Predictions of a model fitted to DFT for real and hypothetical materials:

* Al4Pd5Sr2 (Fmmm): ML-DFT-r2SCAN Im(ε) at 633 nm 9.8